Surrogate-model predictions

P42/mnm MgH2(110) on Cmc21 BaZnF4(010) by ML-estimated r²SCAN+rVV10 -> work of separation 0.62 J/m²